ML estimates (not simulated directly)

We ran ML-r²SCAN on O15Sr5Ta4 (P-3c1) and found that its high-frequency dielectric constant ε∞ (r2SCAN) is 4.21.
We ran ML-r²SCAN on a-Hf0.29Sb0.58S0.13 (remark: a learned potential made the glass) and found that its static relative permittivity is 27.1.
When BSc4Se3 (R-3m) is calculated with ML-r²SCAN, the E_form is -1.48 eV per atom.
We ran ML-r2SCAN and HSE06 on F5GeH (C2/c) and found that its εs is 4.79.
When the (10-11) surface of Ca2ScIr3 (R-3m) is calculated with ML-r²SCAN, the specific surface energy is 1.39 J/m^2.
We ran an ML model of a dielectric-dependent hybrid + spin-orbit coupling on the Ba0.5Ca0.5Zr0.75Hf0.25O3/KNbxSb1−xO3 (x = 0.25) interface on a (001) KNb0.25Sb0.75O3 substrate (remark: this method failed a lab check) and found that its valence-band offset (Ba0.5Ca0.5Zr0.75Hf0.25O3 minus KNb0.25Sb0.75O3) is 0.23 eV.
When In2Na3O6Rh (C2/m) is calculated with ML-r²SCAN, the bulk elastic modulus is 109 GPa.
We ran ML-r²SCAN on AlGeTb (Pnma) and found that its E_form is -0.73 eV per atom.
We ran ML-r2SCAN and r2SCAN+rVV10 on C10H24BrTa2NaO5 (C2) and found that its electronic dielectric constant is 2.72.
When the Hg0.3125Mg0.6875S0.5Te0.5/In0.8125Al0.0625Ga0.125As interface on a (001) In0.125Al0.875Sb substrate is calculated with ML-HSE06 + spin-orbit coupling (remark: this method failed a lab check), the valence-band offset (Hg0.3125Mg0.6875S0.5Te0.5 minus In0.8125Al0.0625Ga0.125As) is -0.68 eV.
When a-Ta0.63Ge0.22Ba0.08Si0.07O2.235 is calculated with ML-r2SCAN+rVV10 (remark: a learned potential made the glass), the formation energy per atom is -2.80 eV per atom.
We ran ML-r²SCAN on Ag3La5Mg4PZn5 (Cmcm) and found that its E_form is -0.45 eV per atom.
When a film of VNi2 on Si(001), with segregated Zn is calculated with ML-r²SCAN, the interfacial energy σ is 0.07 J/m^2.
When monolayer SnSe2 on Pt(110) is calculated with ML-r2SCAN+rVV10 with HSE06 band edges (remark: this method failed a lab check), the electron barrier height is 0.12 eV.
When the (210) surface of Y2RhZr6 (Fm-3m) is calculated with ML-r²SCAN, the vacuum work function is 3.37 eV.
When Mn2O6TaY (R3) is calculated with ML-r²SCAN, the shear modulus μ is 62 GPa.